Estimated by a model fitted to DFT

film of L12 Ni3Si(100) on tetragonal MgF2(100) by ML-estimated r²SCAN+rVV10 (remark: this method failed a lab check: work of separation) → interface separation energy 0.57 J m-2
P63/mmc NiSb(10-10) on Fm-3m Co(111) by ML-estimated r²SCAN+rVV10 → interface separation energy 2.08 J m-2
film of hexagonal Pd2Ge(11-21) on orthorhombic Hf3AlN(001) by ML-estimated r²SCAN+rVV10 → interface separation energy 3.38 J m-2
film of cubic LaRu2(100) on fcc Al(110) by ML-estimated r²SCAN+rVV10 → interface separation energy 3.73 J m-2
film of orthorhombic Bi2GeO5(110) on rock-salt KH(100) by ML-estimated r²SCAN+rVV10 → interface separation energy 0.57 J m-2
R-3m As(0001) on Pnma PdGe(111) by ML-estimated r²SCAN+rVV10 → interface separation energy 1.09 J m-2
film of hexagonal TaB2(10-11) on rhombohedral BaSnF6(11-20) by ML-estimated r²SCAN+rVV10 (remark: this method failed a lab check: work of separation) → interface separation energy 0.52 J m-2
interface between Rh(111) and SrVO3(110) by ML-estimated r²SCAN+rVV10 (remark: this method has passed no lab check, and failed one on pairs that react) → work of interfacial separation per unit area 1.42 J m-2
P-6m2 WN(10-12) on Pnma BiF3(100) by ML-estimated r²SCAN+rVV10 (remark: this method failed a lab check: work of separation) → interface separation energy 1.97 J m-2
film of tetragonal VNi3(101) on bcc Ta(110) by ML-estimated r²SCAN+rVV10 → interface separation energy 5.17 J m-2
P6/mmm TiB2(0001) on P4/mmm FePt(100) by ML-estimated r²SCAN+rVV10 → interface separation energy 5.51 J m-2
film of half-Heusler TaRuSb(100) on cubic InP(110) by ML-estimated r²SCAN+rVV10 → interface separation energy 1.79 J m-2
P-62m Pd2Ge(10-10) on Fm-3m PbSe(100) by ML-estimated r²SCAN+rVV10 (remark: this method failed a lab check: work of separation) → interface separation energy 1.19 J m-2
film of tetragonal CrO2(101) on bcc W(110) by ML-estimated r²SCAN+rVV10 → interface separation energy 3.65 J m-2
film of β-W(111) on rhombohedral BaGeF6(11-20) by ML-estimated r²SCAN+rVV10 (remark: this method failed a lab check: work of separation) → interface separation energy 1.09 J m-2
film of cubic LaMg(110) on rhombohedral RbLaSe2(10-14) by ML-estimated r²SCAN+rVV10 (remark: this method failed a lab check: work of separation) → interface separation energy 0.67 J m-2
interface between Ta(110) and VC(001) by ML-estimated r²SCAN+rVV10 (remark: this method has passed no lab check, and failed one on pairs that react) → work of interfacial separation per unit area 4.62 J m-2
interface between NiAl(110) and O-terminated PdCoO2(0001) by ML-estimated r²SCAN+rVV10 (remark: this method has passed no lab check, and failed one on pairs that react) → work of interfacial separation per unit area 3.74 J m-2
film of Mn5Si3-type Y5Si3(0001) on hexagonal Co(0001) by ML-estimated r²SCAN+rVV10 → interface separation energy 3.2 J m-2
film of orthorhombic Ag3PSe4(010) on InSe(0001) (P6_3/mmc) by ML-estimated r²SCAN+rVV10 → interface separation energy 0.25 J m-2
film of bcc Cs(110) on hexagonal LiO(11-20) by ML-estimated r²SCAN+rVV10 (remark: this method failed a lab check: work of separation) → interface separation energy 0.71 J m-2
film of cubic RuSi(100) on tetragonal Ba2ZrO4(001) by ML-estimated r²SCAN+rVV10 → interface separation energy 1.15 J m-2
interface between Hf(0001) and BaO-terminated BaTiO3(001) by ML-estimated r²SCAN+rVV10 (remark: this method failed a lab check: a work of adhesion's change between two substrates) → work of interfacial separation per unit area 1.41 J m-2
film of cubic GaAs(100) on orthorhombic SrHfO3(010) by ML-estimated r²SCAN+rVV10 → interface separation energy 1.4 J m-2